Estimates, from a fitted model

For each compound: ML-estimated atomic volume [Å³ per atom]; ML-estimated thermal conductivity [W/(cm K)]; ML-estimated hardness [gigapascals]; ML-estimated Debye temperature [kelvin]; ML-estimated shear modulus [GPa]
KBeF3, 14.19, 0.0308, 1.58, 350, 15.8
Fe2SiO4Cl2, 15.94, 0.0460, 4.62, 340, 25.5
Ga0.96Ge0.04Al2Te3, 30.2, 0.0349, 0.91, 190, 14.6
KInGe2W6O5, 14.85, 0.062, 9.7, 310, 69
K2PbO2, 22.4, 0.0143, 1.62, 200, 13.5
Ca3MgIrO6, 11.95, 0.0276, 9.2, 430, 56
Ba7Rh4O9, 17.64, 0.0181, 5.1, 280, 41.4
SrLi6Sb2PbO11, 10.85, 0.0180, 4.60, 440, 55
Cu0.8Ba0.2H6C2SO6, 9.86, 0.0157, 1.77, 340, 13.6
C6H4Rh7Sr, 10.87, 0.106, 7.0, 370, 51
Si6S2N3F8, 16.13, 0.0405, 4.80, 320, 15.9
K9Mg6Zr2N2F23, 14.14, 0.0216, 3.32, 460, 38.4
Ge0.9Sn0.1Te (R3m, no. 160), 27.8, 0.0122, 1.07, 210, 19.0
MnAlTm, 19.38, 0.0435, 5.1, 310, 49.7
Cu3PSe1.88S2.12, 18.97, 0.0163, 3.19, 300, 31.2
LaPdSb, 24.9, 0.0175, 2.83, 230, 32.7
BVH9N3, 8.79, 0.0263, 2.26, 390, 11.6
AgAlAs2Se6, 24.6, 0.0068, 1.71, 180, 14.8
CeTlTe2, 35.5, 0.0091, 1.26, 150, 17.1
CsSrH6N3, 13.09, 0.0172, 2.33, 270, 13.3
BaBi2, 36.5, 0.063, 1.24, 140, 17.0
CSeBrF3, 19.59, 0.0106, 0.98, 150, 4.78
Y2Sc5Pd14, 16.90, 0.277, 4.43, 270, 45.7
K2LuC2O6F, 14.11, 0.0141, 2.72, 360, 26.6
RbC4O3N2H4I, 14.37, 0.0143, 1.45, 200, 5.9
KNaCaGe4O11, 14.32, 0.0190, 5.00, 400, 30.0
Cd2FeSbS5, 22.6, 0.0114, 2.04, 230, 18.4
LuMn1.8Pt0.2Si2, 15.63, 0.102, 6.6, 390, 74
La2Ni6.96Cu0.04 (P63/mmc), 15.11, 0.093, 5.1, 290, 44.6
LaGdGe, 28.4, 0.0353, 2.58, 220, 31.7
FeCoSe3, 17.26, 0.0269, 3.17, 280, 34.7
Yb4Pd3Br6O9, 18.43, 0.0314, 3.65, 210, 21.2